All values below are estimates from a machine-learned model of what the named method would give, not calculations or measurements. Some random noise has been added.

[ML-predicted HSE06] The binding energy (positive if they attract) (between neutral defects) for La on Y's site next to interstitial Pd in cubic Y2O3 (Ia-3) is 1.1 eV.
Note that the ML-predicted HSE06 Eb (> 0 is attractive) for neutral pair from neutral constituents for a defect pair of interstitial Ni and interstitial Zr in Si is about 0.6 eV.
For the Ge_Si substitutional defect in the interfacial region of SnO2/Si(100) (remark: an idealized interface; a learned potential made the glass), the ML-predicted r2SCAN dopant segregation energy (best interface site relative to the semiconductor interior, negative if the interface is preferred) is about 0.3 eV.
Evaluating the energy of segregation (dopant at the optimal interface site minus dopant in the semiconductor) for interstitial sodium at the Si(110) face beneath a layer of Mo3Si (A15) (remark: an idealized interface) with ML-predicted r2SCAN gives -1.5 eV.
The value we adopt for the ML-predicted HSE06 pair binding energy for neutral pair from neutral constituents (positive if bound) of Sr on C's site next to interstitial Fe in C (Fd-3m) is 7.33 eV.
The value we adopt for the ML-predicted r2SCAN+rVV10 relaxed film-substrate work of separation of Pb(111) deposited over 6.8e14 atoms/cm² of hydrogen on Ta-terminated Ta2AlC(0001) (211 MAX type) (remark: this method has passed no lab check, and failed one on pairs that react) is 1.5 J/m².
With exchange and correlation described by ML-predicted HSE06, the binding energy (neutral defects, > 0 is attractive) for the Zr–N complex (Zr_i–N_i) in zinc-blende Si0.5Ge0.5 (F-43m, no. 216, atomically ordered alloy) is 2.4 eV.
The ML-predicted r2SCAN prediction for the interface segregation energy of carbon at an interstitial site at the junction of WGe2 (MoSi2 type) and Si(110) (remark: an idealized interface) is about -1.29 eV.
Note that the ML-predicted r2SCAN dopant segregation energy for aluminum substituting for Ge located at the Ge(100)/Ca boundary (remark: an idealized interface) is -0.9 eV.
Based on ML-predicted r2SCAN, the interfacial dopant segregation energy for substitutional bismuth placed at the SrSi-on-SiGe(110) interface (remark: an idealized interface) is estimated at -1.7 eV.
At the ML-predicted r2SCAN+rVV10 level, the relaxed film-substrate work of separation for Al3Sc(111) on NbB(010) (CrB type) with 3.2 atoms/nm² of oxygen where the two meet (remark: this method has passed no lab check, and failed one on pairs that react) is about 3.10 J/m².
Based on ML-predicted HSE06, the pairing energy (neutral pair from neutral constituents, positive = bound) for the chromium-tungsten pair (Cr_Si–W_i) in diamond cubic Si is estimated at 2.56 eV.
The ML-predicted r2SCAN functional places the segregation energy (dopant energy at the best interface site minus that inside the semiconductor) for a single beryllium atom replacing Ge at the interface that Ge(110) forms with HfGe (FeB type) (remark: an idealized interface) at -0.7 eV.
In the ML-predicted r2SCAN description of a substitutional zinc atom in the interfacial region of Ru2Si (Co2Si type)/SiGe(100) (remark: an idealized interface), the segregation energy (minimum dopant energy over interface sites minus its energy within the semiconductor) is -0.69 eV.
Turning to Ni3Ge on Ge(100) with magnesium on the Ge sublattice at the interface (remark: an idealized interface), the ML-predicted r2SCAN minimum segregation energy (interface minus semiconductor interior, at the most favourable site) amounts to -2.47 eV.
